Estimates, from a fitted model

For each compound: ML-estimated fundamental gap [electron-volts]; ML-estimated bulk modulus B [gigapascals]; ML-estimated coefficient of thermal conductivity [W/(m K)]; ML-estimated volume per atom [Å^3]; ML-estimated formation enthalpy per atom [eV/atom]
Mg₀.₈₆Cd₀.₁₄Te, 2.98, 38.7, 2.43, 32.9, -0.98
Ti₀.₈₁Ge₀.₁₉Se₂, 0.22, 42.7, 1.40, 21.9, -1.03
K₃Pr₃P₄S₁₆, 3.14, 27.5, 1.04, 25.0, -1.31
RbNaO, 3.07, 35.5, 1.65, 18.82, -1.31
Sn₀.₂₅Y₀.₇₅AsSe, 0.79, 75, 2.19, 22.9, -1.27
Cs₆Cu(TeO₅)₂, 2.46, 35.0, 1.13, 21.6, -1.60
Sn0.24TePb0.76, 0.10, 40.7, 1.76, 32.9, -0.35
Co₀.₉₆Ni₀.₀₄TiO₃, 2.27, 181, 3.81, 10.27, -2.50
B₀.₁₂In₀.₈₈N (F-43m, No. 216), 1.21, 148, 15.9, 14.03, -0.14
Sr₂SiTe₂S₂, 2.11, 37.4, 0.86, 28.6, -1.51
Tl₂SnAs₂S₅.₇₆Se₀.₂₄ (P-3, No. 147), 1.63, 23.9, 0.64, 25.4, -0.34
Zn₆Ga₃Sb₅S₂O₂₇, 4.10, 85, 2.05, 12.75, -1.78
H₂SI₂, 2.37, 9.2, 1.10, 25.1, -0.08
Fe₃TeO₆, 2.31, 114, 3.21, 12.33, -1.50
CsBaPO4, 6.89, 46.6, 1.35, 17.70, -2.98
Cu₀.₈₉₂Ga₅.₄₀₃In₀.₁Se₇.₆₀₅ (P-42m, No. 111), 1.79, 45.9, 2.76, 23.8, -0.71
MgH₆C₃O₃ (C2/c, No. 15), 5.95, 21.2, 3.02, 9.28, -0.85
Dy₃Al₀.₅Si₀.₉₅Ge₀.₀₅S₇, 2.61, 74, 1.05, 20.8, -1.86
BaK2SnSe4, 2.55, 20.2, 0.92, 31.6, -1.36
Li0.581Mn0.119CoO2, 1.28, 150, 6.3, 8.98, -1.64
FeSe0.89S0.11, 0.74, 37.9, 3.00, 18.63, -0.38
GeSe₀.₄S₁.₆, 2.99, 17.3, 3.21, 25.5, -0.43
LiNi₂BI₂O₃, 2.65, 34.5, 3.33, 18.10, -1.46
Rb₁.₇K₀.₃WO₄ (C2/m, No. 12), 5.50, 27.2, 1.14, 19.93, -2.34